# ML estimates

interface between crystalline V₃Zr and ZrO₂, with 4.5 interfacial O atoms per nm²; ML-r2SCAN (remark: a learned potential made the glass; this method failed a lab check); EWF 3.55 eV
interface between crystalline NbAlN₂ and HfO₂, with 2 interfacial O atoms per nm²; ML-r2SCAN (remark: a learned potential made the glass; this method failed a lab check); EWF 3.79 eV
interface between MoTa and HfO₂, with 2 interfacial O atoms per nm²; ML-r2SCAN (remark: a learned potential made the glass; this method failed a lab check); EWF 3.94 eV
interface between crystalline Ti₃Mo and HfO₂; ML-r2SCAN (remark: a learned potential made the glass; this method failed a lab check); EWF 3.64 eV
interface between crystalline Au₃Ti and Al₂O₃, with 4.5 interfacial O atoms per nm²; ML-r2SCAN (remark: a learned potential made the glass; this method failed a lab check); EWF 5.27 eV
interface between Ti₃Pt and HfSiO₄; ML-r2SCAN (remark: a learned potential made the glass; this method failed a lab check); EWF 3.97 eV
interface between crystalline CuSi and ZrO₂; ML-r2SCAN (remark: a learned potential made the glass; this method failed a lab check); EWF 3.96 eV
interface between crystalline MoAlN₂ and ZrO₂; ML-r2SCAN (remark: a learned potential made the glass; this method failed a lab check); EWF 3.65 eV